Rough figures, taken from calculations and perturbed at random.

Entry for a Zr2Ni contact on gallium nitride (000-1) (remark: this method failed its lab check): approximate r2SCAN with HSE06 band edges Schottky barrier Φp = about 3.22 eV.
With approximate HSE06 hybrid DFT, the transition level (−/+) below Ec for substitutional F on the O site (F_O) in bixbyite yttrium(III) oxide is 0.61 eV.
Turning to the 1L tin selenide/molybdenum(111) interface (remark: the sheet didn't stay whole), the approximate r2SCAN+rVV10 unrelaxed work of adhesion amounts to about 3.5 J/m2.
In the approximate r2SCAN+rVV10 description of P4/nmm SnO(001) on P-4m2 InGaP2(100) [zincblende (110)], the work of separation is about 0.27 J/m2.
